# Estimates from a network trained on simulations (not first-principles results)

Calculations on a neutral vacant oxygen site in SrSc3Al2Ir2O12 in P1 (O-rich limit) with ML-r²SCAN yield a formation energy of 3.80 eV.
With ML-r²SCAN, we obtain for a neutral vacant cadmium site in Na2CdO2 in I4/mmm (Cd-rich limit) a formation energy of 3.44 eV.
Calculations on a neutral vacant lanthanum site in La3Sn5 in Fdd2 (La-rich limit) with ML-r²SCAN yield a formation energy of 3.28 eV.
With ML-r²SCAN, we obtain for a neutral vacant zirconium site in Zr4Zn3Al in P4/mmm (Zr-rich limit) a formation energy of 1.74 eV.